Machine-learning estimates, not calculations

Crystal; System; Functional; Result
BAs; substitutional Nb on the B sublattice diffusing with a B vacancy in the 0 charge state, zinc-blende; ML-estimated r2SCAN; diffusion barrier 3.96 eV
hafnon, HfSiO4; Bi atom at an interstitial site with charge +1; estimated r2SCAN; migration energy 0.43 eV